Estimates from a network trained on simulations for materials that may not exist.

ML-r2SCAN run on In9CuPd2 in P4/nmm, tetragonal, (001)-oriented surface finished: vacuum work function = 4.1 eV
ML-r2SCAN run on amorphous SiO2/HfO2 with an oxide layer of 50% Mg and 50% Ho (remark: a learned potential made the glass; this method failed a lab check; the HfO2 is largely crystalline) finished: threshold voltage shift ΔVth = -0.34 V
ML-r²SCAN+rVV10 run on amorphous La49Al29Cu22 oxide (remark: a learned potential made the glass) finished: formation energy per atom = -3.2 eV per atom
ML-r2SCAN run on CuSnH3 in R3c, (11-20) surface finished: VBM depth below vacuum = 4.8 eV
ML-r2SCAN run on ordered FeSi0.5Ge0.5Ni2 in Cmme, orthorhombic finished: shear modulus G = 73 GPa
ML-r2SCAN run on Hf3AgN in Imma, orthorhombic, neutral nitrogen vacancy, under nitrogen-rich conditions finished: formation enthalpy = 4.6 eV
ML-r²SCAN+rVV10 run on tantalum nitride (100) contact to ML phosphorene finished: ideal work of separation (unrelaxed) = 3.0 J/m²
ML-r2SCAN run on Y4Zr4Co6RuRh in P-43m, cubic finished: predicted energy gap = 0.0 eV
ML-HSE06 run on GeAsSe in Pnna, orthorhombic, chlorine incorporated on the selenium sublattice (remark: further charges may be stable) finished: (1-/0) thermodynamic transition level above the valence band edge = 1.6 eV
ML-r²SCAN+rVV10 with HSE06 band edges run on P42/mnm MoO2(001) on Pnma GeSe(100) (remark: this method failed a lab check) finished: Schottky barrier Φn = 0.7 eV
ML-HSE06 run on Na2CeCl6 in P2/c, monoclinic finished: predicted energy gap = 3.0 eV
ML-r²SCAN+rVV10 run on GdYAg9Sn14Se32 in Cm, monoclinic finished: shear modulus G = 14 GPa
ML-r2SCAN run on RaCdF4 in Cmc2_1, orthorhombic, (010)-oriented surface, from the bulk band edges finished: VBM depth below vacuum = 7.7 eV
ML-r²SCAN+rVV10 with HSE06 band edges run on film of barium orthotitanate (010) on barium stannate (110) finished: VBO (Ba2TiO4 − BaSnO3) = 0.8 eV
ML-r²SCAN+rVV10 with HSE06 band edges run on film of triclinic HZO(001) [baddeleyite (001)] on CaCd2P2(0001) finished: VBO (HfZrO4 − CaCd2P2) = -3.6 eV
ML-r²SCAN with HSE06's shift run on a-Hf0.75Zr0.25O1.61N0.26 (remark: a learned potential made the glass; this method failed a lab check) finished: predicted Tauc gap = 4.0 eV
ML-r²SCAN+rVV10 with HSE06 band edges run on SrMg9Zr4O18 in P4/m, F on O's site, in the growth that favours it most (remark: further charges may be stable) finished: formation energy for EF in the middle of the band gap = -1.1 eV
ML-r2SCAN run on ZrTa2Ga4 in P-42c, tetragonal, neutral tantalum vacancy, under tantalum-rich conditions finished: formation enthalpy = 2.3 eV
ML-r²SCAN+U run on PbB4O7 in Cmcm, at 300 K finished: isotopically pure κph = 10 W m-1 K-1
ML-r2SCAN run on CsZn4In2 in Pm-3m, cubic finished: plasma frequency ωp = 5.1 eV
ML-r²SCAN+D3 run on a-As22Sb6Te72 (at.%) (remark: a learned potential made the glass) finished: formation energy per atom = 0.1 eV per atom
ML-r2SCAN run on Ta2Ti2VFeIr2 in P1, triclinic finished: enthalpy of formation = -0.5 eV per atom
ML-HSE06 run on Ac2O3 in Ia-3, O vacancy (remark: further charges may be stable) finished: (0/1+) thermodynamic transition level above the valence band edge = 3.9 eV
ML-r²SCAN+U run on NiS3O9 in Cc, monoclinic, absolute temperature 300 K finished: isotopically pure κph = 0.9 W m-1 K-1